Machine-learning estimates, not calculations

[ML-estimated r2SCAN+rVV10] film of WC(10-10) on MgF2(110) (remark: this method failed a lab check: work of separation): work of separation = 0.58 J/m²
[ML-estimated r2SCAN+rVV10] film of FeAl6(001) on Mg(0001): work of separation = 1.52 J/m²
[ML-estimated r2SCAN+rVV10] Ce(001) on Ta-ended TaN(10−12) (tungsten carbide structure) (remark: this method has passed no lab check, and failed one on pairs that react): work of separation = 3.09 J/m²
[ML-estimated r2SCAN+rVV10] TiO2(100) (rutile structure)/Ir(111) interface (remark: this method failed a lab check: a work of adhesion's change between two substrates): work of separation = 0.98 J/m²